Machine-learning estimates, not calculations

Task: estimate the ML-HSE06 result for C on O's site next to Cu on Al's site in α-Al2O3 (space group R-3c) (remark: shallow levels aren't counted).
Answer: ε(+4/+3) above the valence band maximum 1.38 eV

Task: estimate the ML-r2SCAN result for interstitial Bi diffusion in C (space group Fd-3m) (diamond-cubic, charge -1).
Answer: kinetic barrier to long-range diffusion 6.24 eV

Q: What does ML-predicted HSE06 give for the P-on-Si substitution next to an extra N atom between lattice sites in zinc-blende SiGe (space group F-43m) (an ordered alloy)?
A: The binding energy when E_F lies at mid-gap is 0.71 eV.

Q: What does ML-HSE06 give for a complex of Au substituting for Ge and substitutional As on the Ge site at nearest-neighbour separation in diamond-cubic Ge (remark: shallow levels aren't counted)?
A: The transition level above valence band (0/-1) is 0.44 eV.

Task: estimate the ML-predicted HSE06 result for the +1 state of mobile interstitial As in bulk 2H-WSe2.
Answer: migration barrier 0.96 eV

Task: estimate the ML-estimated HSE06 result for Cl on As's site next to Si on As's site in zinc-blende GaAs (space group F-43m).
Answer: charge-conserving binding energy for Cl_As(+2) + Si_As(-1) → Cl_As–Si_As(+1) 0.58 eV

Q: What does estimated HSE06 give for La on Si's site next to Nb on Si's site in 4H-SiC?
A: The pair binding energy (La_Si(+1) + Nb_Si(+1) → La_Si–Nb_Si(+2)) is 0.06 eV.

Q: What does ML-predicted HSE06 give for substitutional Cd on the Hf site with substitutional S on the O site as its nearest neighbour in monoclinic HfO2 (space group P21/c)?
A: The pair binding energy at total charge +2 is 3.44 eV.

Task: estimate the ML-estimated HSE06 result for a complex of substitutional Fe on the Ga site and the W-on-Ga substitution at nearest-neighbour separation in beta-Ga2O3 (space group C2/m) (remark: shallow levels aren't counted).
Answer: +1/0 ionization level above the VBM 3.28 eV

Q: What does ML-r2SCAN give for Al migration by the vacancy mechanism in ZnS (space group F-43m) (zinc-blende, on Zn's site, paired with a vacancy of Zn, charge -1)?
A: The migration barrier is 1.63 eV.

Q: What does estimated HSE06 give for the Ge_In-N_i complex in bixbyite In2O3 (space group Ia-3)?
A: The binding energy (positive if they attract) (Ge_In(+1) + N_i(-1) → Ge_In–N_i(0)) is 0.95 eV.

Task: estimate the estimated HSE06 result for a complex of one K atom in an interstitial position and a single O atom replacing N at nearest-neighbour separation in wurtzite GaN.
Answer: energy released by the reaction O_N(+1) + K_i(+1) + 2 e⁻ → O_N–K_i(0) -0.16 eV

Q: What does ML-estimated HSE06 give for N substituting for B immediately neighbouring a single Mo atom replacing B in hexagonal BN?
A: The binding energy (positive if they attract) (Mo_B(+1) + N_B(0) → Mo_B–N_B(+1)) is 1.09 eV.

Task: estimate the ML-estimated HSE06 result for the 1NN complex of one Mn atom in an interstitial position with the O monovacancy in cubic Sc2O3 (remark: shallow levels aren't counted).
Answer: +2/+1 transition level relative to the CBM (downward) 2.3 eV

Q: What does surrogate r2SCAN give for vacancy-mediated Ta_Si (V_Si partner) in TiSi2 (space group Fddd) (C54)?
A: The migration barrier is 1.77 eV.

Task: estimate the ML-predicted r2SCAN result for diffusing Ni interstitials, q = +3 in cuprite Cu2O.
Answer: long-range migration barrier 0.71 eV

Q: What does estimated r2SCAN give for Ti interstitial carrying total charge +1 in MgO (rock-salt)?
A: The long-range migration barrier is 0.9 eV.

Q: What does estimated HSE06 give for the Be_Y substitutional defect next to the O interstitial in cubic Y2O3 (space group Ia-3)?
A: The pair binding energy (Be_Y(-1) + O_i(0) → Be_Y–O_i(-1)) is 0.59 eV.

Q: What does ML-estimated HSE06 give for C on N's site next to Sn on Al's site in wurtzite AlN (space group P63mc)?
A: The equilibrium binding energy at the conduction band's bottom is -0.07 eV.

Task: estimate the ML-predicted r2SCAN result for As migration by the interstitial mechanism in ZrSiO4 (space group I41/amd) (zircon-type, charge +3).
Answer: rate-limiting migration barrier 1.29 eV

Q: What does ML-r2SCAN give for interstitial Nb atoms carrying total charge +2 in GaSb (space group F-43m) (zinc-blende)?
A: The migration barrier is 1.55 eV.

Q: What does ML-HSE06 give for Se on O's site next to Y on Sn's site in rutile SnO2 (remark: shallow levels aren't counted)?
A: The E(+5/+3) − E_VBM is 0.52 eV.

Q: What does surrogate HSE06 give for interstitially diffusing Mn in charge state +1 in Si2N2O (space group Cmc21) (orthorhombic)?
A: The hopping barrier for long-range diffusion is 0.34 eV.

Task: estimate the estimated HSE06 result for the first-neighbour pair formed by a single P atom replacing Zr and substitutional Ta on the Zr site in m-ZrO2 (remark: shallow levels aren't counted).
Answer: transition level above valence band (0/-2) 4.74 eV

Task: estimate the ML-estimated HSE06 result for a complex of a Sc_Si substitution and a vacant Si site in β-Si3N4.
Answer: neutral complex dissociation energy 1.75 eV

Task: estimate the estimated HSE06 result for a titanium atom occupying an indium site beside calcium substituting for gallium in CuAu-I ordered InGaAs2 (space group P-4m2) (an ordered alloy).
Answer: binding energy (positive if they attract) (between neutral defects) 1.02 eV

Q: What does ML-predicted HSE06 give for O_i(-2) in GaP (space group F-43m) (zinc-blende)?
A: The migration barrier is 1.81 eV.

Task: estimate the ML-HSE06 result for diffusing Ta interstitials in charge state 0 in litharge-type SnO.
Answer: migration barrier 1.14 eV

Task: estimate the ML-predicted HSE06 result for the Pt_Si-Co_i pair in diamond cubic Si (space group Fd-3m) (remark: shallow levels aren't counted).
Answer: transition level for +1/0 relative to the VBM 0.48 eV

Task: estimate the surrogate HSE06 result for interstitial Pd diffusion in Y3Al5O12 (space group Ia-3d) (garnet, charge +3).
Answer: migration barrier 1.1 eV

Q: What does ML-estimated HSE06 give for the nearest-neighbour pair of one Fe atom in an interstitial position and one Na atom in an interstitial position in zinc-blende AlAs?
A: The binding energy (positive if they attract) (between neutral defects) is 0.17 eV.

Task: estimate the surrogate HSE06 result for Na on Si's site next to Sc on Si's site in α-quartz SiO2.
Answer: neutral complex dissociation energy 2.41 eV